Task: estimate the ML-r2SCAN+rVV10 result for the (101) surface plane of CdTiSnS4 (space group No. 74).
Answer: surface energy σ 0.42 J/m²